| Compound | Method | Remark | Formation energy per atom [eV per atom] |
|---|---|---|---|
| amorphous Zn70W19Ge11 oxide | ML-r2SCAN+rVV10 | a learned potential made the glass | -1.81 |
| amorphous Al71Si19Co10 oxide | ML-r2SCAN+rVV10 | a learned potential made the glass | -3.05 |